Output of a DFT surrogate for known or invented materials (not calculations):

1. Ca5MnO6 in C2/m, (10-1) surface: ML-r2SCAN+U scalar surface stress ½ Tr f (positive if tensile) 2.20 N/m
2. monoclinic rubidium aluminum selenide (Rb3AlSe3) in C2/m: ML-r2SCAN+rVV10 hole effective mass along c 3.4 m0
3. rhombohedral rubidium zirconium sulfide (RbZr2S3) in R-3m, T = 300 K: ML-r2SCAN meta-GGA Cv-weighted anharmonic phonon linewidth as % of frequency 1.31
4. tetragonal YSc(AsO4)2 in I-4m2, T = 300 K: ML-r2SCAN meta-GGA median group velocity vg of the heat carriers 3.53 km s⁻¹
5. trigonal magnesium cobalt ruthenium oxide (MgCoRuO6) in P-31c: ML-r2SCAN+U second-order elastic constant C12 127 GPa
6. trigonal Ti-Fe-Mg compound Ti5FeMg4 in P-3: ML-r2SCAN meta-GGA Curie–Weiss temperature 399 K
7. orthorhombic KSeH in Pmna: ML-r2SCAN shifted to the HSE06 gap birefringence at 589 nm 0.034
8. SrY2Cu2Al7 in R-3m: ML-r2SCAN meta-GGA mass per unit volume 4.29 g/cm^3